Machine-learning estimates, not calculations

Task: estimate the ML-predicted HSE06 result for a single Zr atom replacing Hf and K at a site normally held by Hf on neighbouring sites in polar orthorhombic HfO2.
Answer: binding energy (positive if they attract) (K_Hf(0) + Zr_Hf(0) → K_Hf–Zr_Hf(0)) 0.03 eV